Surrogate-model predictions for materials that may not exist (not simulated directly)

According to ML-r2SCAN+rVV10 with HSE06 band edges, R-3 Y6WO12(11-20) on C2/m Al2O3(100) has a valence offset (film less substrate) of 1.4 eV.
According to ML-r2SCAN+rVV10 with HSE06 band edges, a trigonal CaMg2As2(0001)/cubic InAs(111)A junction has a valence offset (film less substrate) of -0.2 eV.
At the ML-r2SCAN+rVV10 with HSE06 band edges level, an orthorhombic Cd2GeAs4(001)/monoclinic LiTa3O8(110) junction shows a valence offset (film less substrate) of 4.0 eV.
According to ML-r2SCAN+rVV10 with HSE06 band edges, an orthorhombic InGaN2(010) [wurtzite (10-10)]/hexagonal InN(10-10) junction has a valence offset (film less substrate) of -0.1 eV.
At the ML-r2SCAN+rVV10 with HSE06 band edges level, I41/a ZrGeO4(001) on R-3c LaAlO3(11-20) shows a valence offset (film less substrate) of -0.7 eV.
At the ML-r2SCAN+rVV10 with HSE06 band edges level, a rhombohedral Al4C3(0001)/hexagonal BaAgSb(10-12) junction shows a valence offset (film less substrate) of -1.5 eV.
At the ML-r2SCAN+rVV10 with HSE06 band edges level, a cubic Cs2PbCl6(110)/tetragonal Cu2ZnGeTe4(001) junction shows a valence offset (film less substrate) of -2.2 eV.
At the ML-r2SCAN+rVV10 with HSE06 band edges level, Fm-3m Rb2Se(111) on Ia-3 Y2O3(110) shows a valence offset (film less substrate) of 1.5 eV.
According to ML-r2SCAN+rVV10 with HSE06 band edges, Pm-3m KMgF3(100) on F-43m BN(110), fit 2 has a valence offset (film less substrate) of -2.9 eV.
At the ML-r2SCAN+rVV10 with HSE06 band edges level, a rhombohedral AgInO2(01-12)/trigonal CaMg2Bi2(0001) junction shows a valence offset (film less substrate) of -2.2 eV.
At the ML-r2SCAN+rVV10 with HSE06 band edges level, a cubic Rb2PbCl6(111)/hexagonal CdS(10-10) junction shows a valence offset (film less substrate) of -1.6 eV.
According to ML-r2SCAN+rVV10 with HSE06 band edges, a hexagonal MgTe(11-20)/cubic CaSe(100) junction has a valence offset (film less substrate) of 0.1 eV.
At the ML-r2SCAN+rVV10 with HSE06 band edges level, a rhombohedral InGaZnO4(11-20)/tetragonal Ca3BN3(100) junction shows a valence offset (film less substrate) of -2.8 eV.
At the ML-r2SCAN+rVV10 with HSE06 band edges level, P21/c Mg3P2O8(011) on Fm-3m Rb2O(110) shows a valence offset (film less substrate) of -4.1 eV.
According to ML-r2SCAN+rVV10 with HSE06 band edges, a rhombohedral Ba2PCl(10-14)/hexagonal MoSe2(0001) junction has a valence offset (film less substrate) of 0.7 eV.
According to ML-r2SCAN+rVV10 with HSE06 band edges, R-3m Bi2Te2Se(0001) on C2/m Zn2V2O7(110) has a valence offset (film less substrate) of 2.7 eV.